In place of calculations or measurements, all entries below give a machine-learned model's estimate of what the named method would yield. Some random noise has been added.

The complex binding energy (neutral defects, positive = bound) that ML-HSE assigns to a defect pair of the Cl interstitial and substitutional Y on the Zn site in zinc telluride is 3.1 eV.
[ML-r²SCAN] The segregation energy (negative when the best interface site is more stable than a site inside the semiconductor) for an extra Ta atom between lattice sites at the plane of contact between ScGe (CrB type) and Si(110) (remark: an idealized interface) is -3.1 eV.
Applied to Si-terminated X1 oxyorthosilicate-structured La2SiO5(010) covered first with Cl at a coverage of 0.50 ML and then with Ru(0001) (remark: this method failed a lab check: a work of adhesion's change between two substrates), ML-r2SCAN+rVV10 gives the relaxed film-substrate work of separation as 0.6 J m⁻².
In the case of the Cd–Ag complex (Cd_{Ge}–Ag_{i}) in zinc-blende SiGe (#216, ordered alloy), the binding energy (positive if they attract) (between neutral defects) from ML-HSE is about 1.49 eV.
The ML-HSE value of the binding energy (positive if they attract) (between neutral defects) for La on Ge's site next to N on Ge's site in zinc-blende SiGe (F-43m, an ordered alloy) is 2.94 eV.
The predicted total binding energy (energy released on assembling the neutral cluster from isolated neutral defects) for the dopant-decorated vacancy MgB2V in diamond cubic Si, using ML-HSE, is 3.6 eV.
Entry for a complex of Hf-site Ba and Hf-site C in ferroelectric orthorhombic hafnia: ML-HSE Eb (> 0 is attractive) for neutral defects = 1.10 eV.
